We used a machine-learned model to estimate what the named method would give for every value below; these are not calculations or measurements. Some random noise has been added.

The surrogate r2SCAN segregation energy (best interface site versus semiconductor bulk, negative values favour pile-up) for TiAl on SiGe(100) with the Cu interstitial at the interface (remark: an idealized interface) is about -2.8 eV.
The short answer is that the surrogate r2SCAN dopant segregation energy (best interface site relative to the semiconductor interior, negative if the interface is preferred) for an interface between TiAl₃ and Si(111) containing the Na interstitial (remark: an idealized interface) is -2.25 eV.
Method: surrogate r2SCAN; property: segregation energy (energy change on moving the dopant from inside the semiconductor to its most stable interface site); structure: the Al interstitial sitting between the Ti₂In₅ film and the Si(100) surface (remark: an idealized interface); value: -2.7 eV.
For a system consisting of an interstitial Au atom at the interface that Si(110) forms with IrGa (remark: an idealized interface), the surrogate r2SCAN segregation energy per dopant atom is about -2.23 eV.
If you need the interface segregation energy (referenced to the dopant inside the semiconductor, negative if the best interface site attracts it) for Ga occupying one Ge site at the interface of Ge(100) with an overlayer of a-Ti₀.₈Zr₀.₂O₂ (remark: an idealized interface; a learned potential made the glass), surrogate r2SCAN gives about 0.0 eV.
Question: For an interstitial S atom at the boundary between Si(111) and a film of Rh (remark: an idealized interface), what is the segregation energy (minimum dopant energy over interface sites minus its energy within the semiconductor) in surrogate r2SCAN? Answer: -1.9 eV.
At the surrogate r2SCAN level, the energy of segregation (dopant at the optimal interface site minus dopant in the semiconductor) for the Ni₂B/Si(111) heterointerface hosting the As_Si substitutional defect (remark: an idealized interface) is -0.6 eV.
Based on surrogate r2SCAN, the dopant segregation energy (best interface site relative to the semiconductor interior, negative if the interface is preferred) for YSb on Ge(100) with substitutional S at the interface (remark: an idealized interface) is estimated at -3.0 eV.
We report the surrogate r2SCAN segregation energy (energy change on moving the dopant from inside the semiconductor to its most stable interface site) for the S_Si substitutional defect at the junction of Sc₃In (relaxed from COD 2310365) and Si(110) (remark: an idealized interface) as -2.8 eV.
Density functional theory with surrogate r2SCAN puts the interfacial segregation energy for Sr on Ge(111) with interstitial S at the interface (remark: an idealized interface) at -3.2 eV.
Method: surrogate r2SCAN; property: interfacial segregation energy (energy at the preferred interface site, taking the semiconductor interior as zero); structure: the La/Ge(111) interface with Bi on a host lattice site (remark: an idealized interface); value: -2.66 eV.
Result for the Cu interstitial at the buried interface of GdSi₂ (ThSi2 type)-covered Si(110) (remark: an idealized interface), surrogate r2SCAN level, interfacial segregation energy: -1.6 eV.
For a system consisting of the a-Zr₀.₉Al₀.₁O₁.₉₅/Si(100) interface with Ge occupying one Si site (remark: an idealized interface; a learned potential made the glass), the surrogate r2SCAN best-site segregation energy is 0.2 eV.
Density functional theory with surrogate r2SCAN puts the segregation energy (best interface site versus semiconductor bulk, negative values favour pile-up) for one Si atom in place of a host Ge atom at the junction of NiGe and Ge(100) (remark: an idealized interface) at -0.3 eV.
Surrogate r2SCAN puts the segregation energy (minimum dopant energy over interface sites minus its energy within the semiconductor) for substitutional Al on the Si site at the interface of SiGe(100) with an overlayer of Sc (remark: an idealized interface) at about -1.09 eV.
Estimated interfacial segregation energy for the Zr_i defect at an interface site in the YPb₃ (relaxed from COD 1522335)/Ge(100) stack (remark: an idealized interface) (surrogate r2SCAN): -2.2 eV.
